Estimates, from a fitted model

Columns: ML-estimated shear modulus [GPa]; ML-estimated average atomic volume [Å³]; ML-estimated Young's modulus [GPa]; ML-estimated bulk modulus [gigapascals]
InSiW6C4, 126 12.5 314 274
Fe23Mn6, 80 12.0 208 139
Cu2HgMn, 30.6 14.7 82 98
GdNO3, 29.7 12.7 77 77
BaZnAs, 31.9 28 76 46.8
Re2C7S5, 12.6 18.7 31.0 18.6
Hf2Sm2O7 (Fd-3m, #227), 94 13.5 235 175
RbMnCl3 (rubidium manganese trichloride), 12.1 27 29.6 24.1
Cr0.6Pt0.4Te2, 23.6 25 60 44.5
Ti3Si0.57Ge0.43C2, 135 12.1 320 172
FeInCaO4, 68 12.1 175 159
Zr2Sm2Te7, 24.2 30 60 42.8
Cu3YCa2O7, 66 11.8 168 124
BiGeIO3, 24.5 19.4 61 44.5
V2AlMn22DyCe2, 62 14.6 153 106